Compound & Space group & Method & Unscreened Drude plasma frequency ħω_p [eV] \\
\hline
Er2RuAl & P4/mmm & ML-r²SCAN & 4.69 \\